Surrogate-model predictions

formula	functional	remark	work of separation [J/m²]
monoclinic TaSe3 (001)/rhombohedral ZnSnF6 (01-12)	ML-r2SCAN+rVV10	this method failed a lab check: work of separation	0.23